Estimates from a network trained on simulations.

orthorhombic Pd₆Cu₆NaF₂₃ in Pbcn, #60 by ML-r²SCAN → electron effective mass 10.1 m_0
monoclinic AgVNbK₂Se₉ in P2₁, #4 by ML-r²SCAN+rVV10 → electron effective mass 3.1 m_0
orthorhombic PbRb₂O₃ in Pnma, #62 by ML-r²SCAN → electron effective mass 0.47 m_0
Rb3Cd6In5Cu2S16 in Pna21 by ML-r²SCAN, without spin-orbit coupling, over all directions → electron effective mass 0.229 m_0
triclinic Ne₂Cs₂HfTe₆Pt₃ in P1̄, #2 by ML-r²SCAN+rVV10 → electron effective mass 0.65 m_0
rhombohedral SnBaS₂ in R3̄m, #166 by ML-r²SCAN+rVV10, without spin-orbit coupling → electron effective mass 0.34 m_0
tetragonal MoPbF₅ in P4₂/mnm, #136 by ML-r²SCAN+U → electron effective mass 0.79 m_0
monoclinic C₁₀H₁₀N₄O in Cc, #9 by ML-r²SCAN+rVV10 → electron effective mass 6.3 m_0
monoclinic Ba(IO₃)₂·Tl₂O in P2₁/c, #14 by ML-r²SCAN → electron effective mass 1.13 m_0
orthorhombic Au₂CuCd₂BeO₈ in Pmm2, #25 by ML-r²SCAN → electron effective mass 2.25 m_0
orthorhombic Hg₃H₂₆C₂₀N₁₄Cl₁₀ in Pmc2₁, #26 by ML-r²SCAN+rVV10 → electron effective mass 1.77 m_0
monoclinic PaK₂I₂O₄ in C2/m, #12 by ML-r²SCAN+rVV10 → electron effective mass 5.8 m_0
triclinic Ge₂₄H₂₆Sb₄O₁₄Zn in P1̄, #2 by ML-r²SCAN+rVV10 → electron effective mass 1.03 m_0
CeInBi2S6 in P21/m by ML-r²SCAN+rVV10 → electron effective mass 0.72 m_0
monoclinic Sn₄YKS₁₀ in C2/m, #12 by ML-r²SCAN+rVV10 → electron effective mass 0.62 m_0
hexagonal CuNaTe in P6₃/mmc, #194 by ML-r²SCAN → electron effective mass 0.128 m_0
cubic ZrTl₂O₃ in Pm3̄m, #221 by ML-r²SCAN → electron effective mass 0.32 m_0
orthorhombic Pb₃BaSe₄O₁₃ in Pccm, #49 by ML-r²SCAN → electron effective mass 1.23 m_0
trigonal AuNiAgF₆ in P3̄1c, #163 by ML-r²SCAN+U+rVV10 → electron effective mass 5.2 m_0
monoclinic ScCsS₂ in C2/c, #15 by ML-r²SCAN+rVV10 → electron effective mass 1.62 m_0
orthorhombic cesium hexafluorozirconate in Cmcm, #63 by ML-r²SCAN → electron effective mass 13.2 m_0
rhombohedral Tl₂LiS₃Br in R3̄m, #166 by ML-r²SCAN → electron effective mass 0.271 m_0
tetragonal ordered In₀.₈Al₀.₂N in I4̄, #82 by ML-r²SCAN → electron effective mass 0.103 m_0
monoclinic VPmO₄ in P2₁/c, #14 by ML-r²SCAN → electron effective mass 4.3 m_0
cubic MgSr₂TeO₆ in Fm3̄m, #225 by ML-r²SCAN → electron effective mass 0.41 m_0
orthorhombic CeCaAgSe₃ in Cmcm, #63 by ML-r²SCAN+rVV10 → electron effective mass 3.8 m_0
monoclinic SnNa₂Te₂ in Pm, #6 by ML-r²SCAN+rVV10 → electron effective mass 0.31 m_0
olivine-type CoCaGeO₄ by ML-r²SCAN+U → electron effective mass 0.44 m_0
monoclinic Rb₂SiOS₂ in C2/c, #15 by ML-r²SCAN → electron effective mass 0.41 m_0
triclinic FrSbO₅H₄ in P1̄, #2 by ML-r²SCAN → electron effective mass 0.46 m_0
orthorhombic BiLaCs₂Se₂O₂ in C222₁, #20 by ML-r²SCAN+rVV10 → electron effective mass 0.61 m_0
triclinic (Pr₄H₆O₂N₂)(Pr₂H₂O₄)·2H₂O in P1̄, #2 by ML-r²SCAN+rVV10 → electron effective mass 1.19 m_0